{"compound": "TeS", "space_group": "P1", "system": "N on S's site", "method": "ML-DD-RSH-CAM", "remark": "further charges may be stable", "acceptor ionization energy (−1/0) [eV]": 0.50}
{"compound": "Ca5Si2N6", "space_group": "C2/m", "system": "Al on N's site", "method": "ML-HSE06", "remark": "further charges may be stable", "acceptor ionization energy (−1/0) [eV]": 2.03}
{"compound": "MgB2C2", "space_group": "No. 140", "system": "native C interstitial", "method": "ML-r²SCAN with HSE06 band edges", "remark": "further charges may be stable", "acceptor ionization energy (−1/0) [eV]": 1.00}
{"compound": "Ga2SiSe", "space_group": "No. 122", "system": "F on the Se site", "method": "ML-HSE06", "remark": "further charges may be stable", "acceptor ionization energy (−1/0) [eV]": 1.04}
{"compound": "BaB2S4", "space_group": "No. 66", "system": "native S interstitial", "method": "ML-HSE06", "remark": "further charges may be stable", "acceptor ionization energy (−1/0) [eV]": 2.58}
{"compound": "potassium chromium sulfide K3Cr11S18", "space_group": "No. 12", "system": "Cr monovacancy", "method": "ML-HSE06", "remark": "further charges may be stable", "acceptor ionization energy (−1/0) [eV]": 0.77}
{"compound": "calcium aluminum titanium telluride CaAl2TiTe6", "space_group": "No. 146", "system": "Y on the Ca site", "method": "ML-DD-RSH-CAM", "remark": "further charges may be stable", "acceptor ionization energy (−1/0) [eV]": 1.24}
{"compound": "monoclinic zinc diarsenide", "system": "Fe on the As site", "method": "ML-r²SCAN with HSE06 band edges", "remark": "further charges may be stable", "acceptor ionization energy (−1/0) [eV]": 0.38}
{"compound": "CaV2O6 (calcium metavanadate)", "space_group": "No. 12", "system": "Si on the vanadium site", "method": "ML-r²SCAN with HSE06 band edges", "remark": "further charges may be stable", "acceptor ionization energy (−1/0) [eV]": 2.16}
{"compound": "IrSiSb", "space_group": "No. 61", "system": "Ir monovacancy", "method": "ML-HSE06", "remark": "further charges may be stable", "acceptor ionization energy (−1/0) [eV]": 0.61}
{"compound": "Na5Mg6Al5Zn4F40", "space_group": "No. 65", "system": "Na antisite on the Al site", "method": "ML-HSE06", "remark": "further charges may be stable", "acceptor ionization energy (−1/0) [eV]": 1.54}
{"compound": "SbI3 (antimony(III) iodide)", "space_group": "No. 148", "system": "Te on the I site", "method": "ML-r²SCAN+rVV10 with HSE06 band edges", "remark": "further charges may be stable", "acceptor ionization energy (−1/0) [eV]": 0.77}
{"compound": "lithium praseodymium oxide LiPrO2", "space_group": "No. 14", "system": "Ge on the O site", "method": "ML-HSE06", "remark": "further charges may be stable; 4f levels left out", "acceptor ionization energy (−1/0) [eV]": 3.04}
{"compound": "PdSeO4 (palladium(II) selenate)", "space_group": "No. 15", "system": "H on the O site", "method": "ML-DD-RSH-CAM", "remark": "further charges may be stable", "acceptor ionization energy (−1/0) [eV]": 2.81}
{"compound": "YLa3O6", "space_group": "P21/m", "system": "Co on La's site", "method": "ML-r²SCAN with HSE06 band edges", "remark": "further charges may be stable", "acceptor ionization energy (−1/0) [eV]": 2.12}
{"compound": "Sr3Y(BO3)3 (BOYS)", "space_group": "No. 148", "system": "O monovacancy", "method": "ML-DD-RSH-CAM", "remark": "further charges may be stable", "acceptor ionization energy (−1/0) [eV]": 7.51}
{"compound": "CsBaYSi2O7", "space_group": "No. 14", "system": "Al on the Si site", "method": "ML-DD-RSH-CAM", "remark": "further charges may be stable", "acceptor ionization energy (−1/0) [eV]": 2.43}
{"compound": "magnesium tantalum niobium oxide Mg2TaNbO7", "space_group": "No. 2", "system": "Mg monovacancy", "method": "ML-HSE06", "remark": "further charges may be stable", "acceptor ionization energy (−1/0) [eV]": 1.27}
{"compound": "Zn2TeS", "space_group": "No. 8", "system": "Cr on the Zn site", "method": "ML-HSE06", "remark": "further charges may be stable", "acceptor ionization energy (−1/0) [eV]": 1.52}
{"compound": "SrMg3SiN4", "space_group": "I41/a", "system": "Fe on Mg's site", "method": "ML-r²SCAN with HSE06 band edges", "remark": "further charges may be stable", "acceptor ionization energy (−1/0) [eV]": 3.40}
{"compound": "YCuTeS", "space_group": "No. 14", "system": "N on the Te site", "method": "ML-r²SCAN with HSE06 band edges", "remark": "further charges may be stable", "acceptor ionization energy (−1/0) [eV]": 0.00}
{"compound": "zinc mercury selenide ZnHg3Se4", "space_group": "No. 215", "system": "Ga on the Zn site", "method": "ML-r²SCAN with HSE06 band edges", "remark": "further charges may be stable", "acceptor ionization energy (−1/0) [eV]": 0.89}
{"compound": "MgSn2O5", "space_group": "Cmcm", "system": "Fe on Sn's site", "method": "ML-r²SCAN with HSE06 band edges", "remark": "further charges may be stable", "acceptor ionization energy (−1/0) [eV]": 2.14}
{"compound": "magnesium beryllium nitride MgBe2N2", "space_group": "No. 164", "system": "Zr on the Mg site", "method": "ML-r²SCAN with HSE06 band edges", "remark": "further charges may be stable", "acceptor ionization energy (−1/0) [eV]": 4.79}